- amorphous Al52Si27Ta16Ti5 oxide: ML-HSE06 hybrid DFT (remark: a learned potential made the glass) predicted E_g (with band tails) 4.7 eV
- amorphous As14Se86: ML-r²SCAN+D3 (remark: a learned potential made the glass) predicted band gap (tail states excluded) 1.6 eV